Every entry in this file is a machine-learned estimate of what the listed functional would return, not a calculated or measured result. Some random noise has been added.

Note that the ML-estimated r2SCAN bulk-to-interface transfer energy (dopant energy at the best interface site minus that in the semiconductor) for the Sn_Si substitutional defect at an interface site in the a-Zr0.7La0.3O1.85/Si(001) stack (remark: an idealized interface; a learned potential made the glass) is 0.1 eV.
Using ML-estimated r2SCAN, we find that the bulk-to-interface transfer energy (dopant energy at the best interface site minus that in the semiconductor) for the lithium interstitial at the YGe (CrB type)/Si(110) interface (remark: an idealized interface) is -0.2 eV.
The segregation energy (negative when the best interface site is more stable than a site inside the semiconductor) that ML-estimated r2SCAN assigns to substitutional antimony located at the Ge(110)/Zr3Si2 boundary (remark: an idealized interface) is -1.23 eV.
For one nickel atom in an interstitial position at the Si(001) face beneath a layer of WSi2 (remark: an idealized interface), the segregation energy per dopant atom at the ML-estimated r2SCAN level of theory is -1.6 eV.
Evaluating the interfacial segregation energy (energy at the preferred interface site, taking the semiconductor interior as zero) for the IrSi (MnP type)/SiGe(110) interface with sodium at an interstitial site (remark: an idealized interface) with ML-estimated r2SCAN gives -2.12 eV.
Our ML-estimated r2SCAN estimate of the best-site segregation energy (interface minus semiconductor interior) for the Mg_Si substitutional defect sitting between the Ba film and the SiGe(110) surface (remark: an idealized interface) is -2.3 eV.
For the selenium-on-Si substitution at the plane of contact between PtGe (MnP type) and Si(111) (remark: an idealized interface), ML-estimated r2SCAN gives the minimum segregation energy (interface minus semiconductor interior, at the most favourable site) as -1.1 eV.
